Machine-learning estimates, not calculations

| Compound | Symmetry | System | Functional | Result |
|---|---|---|---|---|
| A-La2O3 | - | Na-Zr pair (Na_La–Zr_La) | estimated hybrid DFT (HSE06) | binding energy E_b (neutral pair from neutral constituents, isolated defects minus complex) 3.99 eV |
| polar orthorhombic HfO2 | Pca2_1, #29 | Al-Sr pair (Al_Hf–Sr_Hf) | ML-hybrid DFT (HSE06) | binding energy E_b ((Al_Hf–Sr_Hf)⁰ from Al_Hf⁰ + Sr_Hf⁰, isolated defects minus complex) 1.45 eV |
| diamond cubic Si | Fd-3m | Sb on Si's site next to interstitial Li | estimated hybrid DFT (HSE06) | binding energy E_b ((Sb_Si–Li_i)⁰ from Sb_Si⁺¹ + Li_i⁺¹ + 2 e⁻, isolated defects minus complex) -0.1 eV |
| zinc-blende CdTe | - | P diffusing interstitially, 1+ charge state | ML-predicted hybrid DFT (HSE06) | migration barrier 0.7 eV |